At the ML-DFT (r2SCAN) level, Fe10LiP5 (space group I422) shows a lowest Drude plasma frequency of 1.43 eV.
According to ML-DFT (r2SCAN), Ca₂Zn₅Al₃ (space group Ibam) has a lowest Drude plasma frequency of 5.46 eV.
According to ML-DFT (r2SCAN), Te₂Ni₄GeAs₃ (space group P-4m2) has a lowest Drude plasma frequency of 2.99 eV.
According to ML-DFT (r2SCAN), Sr₂PtZn₃Ge₄ (space group P-4m2) has a lowest Drude plasma frequency of 3.16 eV.
According to ML-DFT (r2SCAN), KIn6Ni3PdPt13 (space group P4/mmm) has a lowest Drude plasma frequency of 2.16 eV.
According to ML-DFT (r2SCAN), Hf3Ni3PdAs4 (space group Pm) has a lowest Drude plasma frequency of 0.73 eV.
According to ML-DFT (r2SCAN), Gd₂Co₂Zn (space group Immm) has a lowest Drude plasma frequency of 2.71 eV.
According to ML-DFT (r2SCAN), In₂MgAu (space group Cmmm) has a lowest Drude plasma frequency of 6.62 eV.